In place of calculations or measurements, all entries below give a machine-learned model's estimate of what the named method would yield. Some random noise has been added.

We report the estimated r2SCAN dopant segregation energy (best interface site relative to the semiconductor interior, negative if the interface is preferred) for a single Na interstitial at an interface site in the PdSn/Si(111) stack (remark: an idealized interface) as about -1.90 eV.
The estimated r2SCAN number for the bulk-to-interface transfer energy (dopant energy at the best interface site minus that in the semiconductor) of Be occupying one Si site at the plane of contact between MgY and SiGe(001) (remark: an idealized interface) is -1.07 eV.
The segregation energy (best interface site versus semiconductor bulk, negative values favour pile-up) that estimated r2SCAN assigns to one Te atom in place of a host Ge atom placed at the RhSi-on-Ge(001) interface (remark: an idealized interface) is about -2.07 eV.
As for B substituting for Si at the interface between ScGe and Si(001) (remark: an idealized interface), the best-site segregation energy with estimated r2SCAN comes out at about -1.0 eV.
